# Learned estimates of DFT results for real and hypothetical materials

N₁₀Li₁₄O₄Pd in P2₁/c, No. 14 was studied in ML-r²SCAN+SOC, where its conduction spin splitting equals 0.0 meV.

AgLiAt₂ in P3m1, No. 156 was studied in ML-r²SCAN+SOC, where its conduction spin splitting equals 9.9 meV.

C14H14Br4O4 in P-1 was studied in ML-r²SCAN+SOC, where its conduction spin splitting equals 0.0 meV.

MgYRbBr₆ in P3̄1c, No. 163 was studied in ML-r²SCAN+SOC, where its conduction spin splitting equals 0.0 meV.

MgSr₂As₂ in Cmc2₁, No. 36 was studied in ML-r²SCAN+SOC, where its conduction spin splitting equals 0.0 meV.

Bi₂MnTiS₆ in P1̄, No. 2 was studied in ML-r²SCAN+SOC, where its conduction spin splitting equals 0.0 meV.

Within ML-r²SCAN+SOC, Al₃ScP₄ in Cm, No. 8 is found to have a conduction spin splitting of 0.1 meV.

Sc₂Ba₃O₅Br₂ in Pccn, No. 56 was studied in ML-r²SCAN+SOC, where its conduction spin splitting equals 0.0 meV.

Within ML-r²SCAN+SOC, NaRhS2 in P-3m1 is found to have a conduction spin splitting of 0.0 meV.

VRbCsTe₃ in C2/m, No. 12 was studied in ML-r²SCAN+SOC, where its conduction spin splitting equals 0.0 meV.

Within ML-r²SCAN+SOC, As₂₈H₁₄F₁₀N₄ in P1̄, No. 2 is found to have a conduction spin splitting of 0.0 meV.

Within ML-r²SCAN+SOC, MoZnCa₂O₆ in C2/m, No. 12 is found to have a conduction spin splitting of 0.0 meV.

Within ML-r²SCAN+SOC, Ca₆TeSe₃S₂ in P3̄1m, No. 162 is found to have a conduction spin splitting of 0.0 meV.

Within ML-r²SCAN+SOC, Be5Zn2Te6Se in P1 is found to have a conduction spin splitting of 0.3 meV.

Within ML-r²SCAN+SOC, CdSnP₂O₈ in C2/m, No. 12 is found to have a conduction spin splitting of 0.0 meV.

NbTaLi₂O₄ in P6̄m2, No. 187 was studied in ML-r²SCAN+SOC, where its conduction spin splitting equals 0.1 meV.

Within ML-r²SCAN+SOC, ThCuNaTe₃ in Cmcm, No. 63 is found to have a conduction spin splitting of 0.0 meV.

Within ML-r²SCAN+SOC, ZrTeSe₄ in C2/m, No. 12 is found to have a conduction spin splitting of 0.0 meV.

Tl3PO4 in Imm2 was studied in ML-r²SCAN+SOC, where its conduction spin splitting equals 19.9 meV.

Within ML-r²SCAN+SOC, K₇TaMo₆O₂₄ in R3̄, No. 148 is found to have a conduction spin splitting of 0.0 meV.

Within ML-r²SCAN+SOC, CuRaO₂ in P1, No. 1 is found to have a conduction spin splitting of 9.5 meV.

Within ML-r²SCAN+SOC, Na₂TlIO₆ in R3, No. 146 is found to have a conduction spin splitting of 0.0 meV.

Within ML-r²SCAN+SOC, SrCdGeSe4 in Ama2 is found to have a conduction spin splitting of 0.0 meV.

Cs₂SeS in Fmmm, No. 69 was studied in ML-r²SCAN+SOC, where its conduction spin splitting equals 0.0 meV.

Nb₂Tl₅S₄Br₉ in Immm, No. 71 was studied in ML-r²SCAN+SOC, where its conduction spin splitting equals 0.0 meV.

InZnBaNaO₄ in I4̄, No. 82 was studied in ML-r²SCAN+SOC, where its conduction spin splitting equals 0.0 meV.

Within ML-r²SCAN+SOC, CaP₂S₆ in C2/c, No. 15 is found to have a conduction spin splitting of 0.0 meV.

BeCd₃S₄ in P4̄3m, No. 215 was studied in ML-r²SCAN+SOC, where its conduction spin splitting equals 0.0 meV.

Within ML-r²SCAN+SOC, SnMgBa₂S₅ in Cmc2₁, No. 36 is found to have a conduction spin splitting of 0.0 meV.

C₁₅H₁₅N₅O₃Zn in P1̄, No. 2 was studied in ML-r²SCAN+SOC, where its conduction spin splitting equals 0.0 meV.

Within ML-r²SCAN+SOC, IrH₃F₆ in Im3̄, No. 204 is found to have a conduction spin splitting of 0.0 meV.

SnZnSr₂Se₅ in Cmc2₁, No. 36 was studied in ML-r²SCAN+SOC, where its conduction spin splitting equals 0.2 meV.